Neural-network predictions for possibly hypothetical materials (not simulated directly):

With ML-r2SCAN+rVV10, we obtain for C$_{11}$H$_{11}$BrS$_{3}$ (P$\bar{1}$, triclinic) an electron effective mass m* of 4.2 mₑ.
With ML-r2SCAN+rVV10, we obtain for C17H13BF2N2O (P-1) an electron effective mass m* of 5.2 mₑ.
Calculations on Ba$_{3}$Ga$_{2}$(HPO$_{3}$)$_{6}$ (R$\bar{3}$, rhombohedral) with ML-DFT (r2SCAN) yield an electron effective mass m* of 0.95 mₑ.
With ML-DFT (r2SCAN), we obtain for Ag$_{3}$B$_{3}$Te$_{5}$As$_{2}$S$_{7}$ (P4$_{2}$/mnm, tetragonal) an electron effective mass m* of 1.03 mₑ.
With ML-r2SCAN+rVV10, we obtain for manganese zirconium sulfide (Mn$_{3}$ZrS$_{5}$) (Cm, monoclinic) an electron effective mass m* of 0.78 mₑ.
Calculations on potassium barium hydride (K$_{6}$BaH$_{8}$) (Fm$\bar{3}$m, cubic) with ML-r2SCAN+rVV10 yield an electron effective mass m* of 0.69 mₑ.
With ML-r2SCAN+U, we obtain for VBO$_{4}$ (P2/c, monoclinic) an electron effective mass m* of 4.1 mₑ.
With ML-r2SCAN+rVV10, we obtain for UO2Cl2·H2O (P21/m) an electron effective mass m* of 28 mₑ.
With ML-r2SCAN+rVV10, we obtain for cesium lead mercury chloride (CsPbHgCl$_{5}$) (C2/c, monoclinic) an electron effective mass m* of 0.80 mₑ.
Calculations on C$_{38}$H$_{36}$ (P$\bar{1}$, triclinic) with ML-DFT (r2SCAN) yield an electron effective mass m* of 4.8 mₑ.
Calculations on lanthanum aluminum iridium oxide (LaAlIrO$_{6}$) (P312, trigonal) with ML-r2SCAN+U yield an electron effective mass m* of 2.8 mₑ.
With ML-DFT (r2SCAN), we obtain for yttrium copper oxide (Y$_{2}$Cu$_{2}$O$_{5}$) (C2/m, monoclinic) an electron effective mass m* of 3.9 mₑ.
With ML-DFT (r2SCAN), we obtain for BaSr(BO$_{3}$)Cl (Cm, monoclinic) an electron effective mass m* of 0.52 mₑ.
With ML-r2SCAN+rVV10, we obtain for C$_{18}$H$_{42}$N$_{4}$O$_{4}$ (P2$_{1}$, monoclinic) an electron effective mass m* of 4.7 mₑ.
Calculations on thallium lead bromide (Tl$_{4}$PbBr$_{6}$) (R$\bar{3}$c, rhombohedral) with ML-r2SCAN+rVV10 yield an electron effective mass m* of 0.69 mₑ.
With ML-DFT (r2SCAN), we obtain for calcium bismuth oxide (Ca$_{4}$Bi$_{2}$O$_{9}$) (P2$_{1}$/c, monoclinic) an electron effective mass m* of 0.57 mₑ.
Calculations on BaSr$_{7}$Sb$_{8}$IrRu$_{7}$O$_{48}$ (P312, trigonal) with ML-r2SCAN+U yield an electron effective mass m* of 14.6 mₑ.
Calculations on cesium indium antimonide (Cs$_{3}$InSb$_{2}$) (P4/mmm, tetragonal) with ML-r2SCAN+rVV10 yield an electron effective mass m* of 0.47 mₑ.
Calculations on Rb$_{2}$SnO$_{2}$S (Cmcm, orthorhombic) with ML-DFT (r2SCAN) yield an electron effective mass m* of 0.39 mₑ.
Calculations on C$_{20}$H$_{20}$Cl$_{2}$N$_{2}$O$_{4}$ (P$\bar{1}$, triclinic) with ML-r2SCAN+rVV10 yield an electron effective mass m* of 6.3 mₑ.
Calculations on BaWON$_{2}$ (I222, orthorhombic) with ML-DFT (r2SCAN) yield an electron effective mass m* of 0.62 mₑ.
With ML-DFT (r2SCAN), we obtain for Cs$_{2}$Sn(IO$_{3}$)$_{6}$ (R$\bar{3}$, rhombohedral) an electron effective mass m* of 1.38 mₑ.
With ML-DFT (r2SCAN), we obtain for Al1 Ge1 La1 O5 (C2/c) an electron effective mass m* of 0.46 mₑ.
With ML-DFT (r2SCAN), we obtain for CuGeAsS (Pmn2$_{1}$, orthorhombic) an electron effective mass m* of 0.176 mₑ.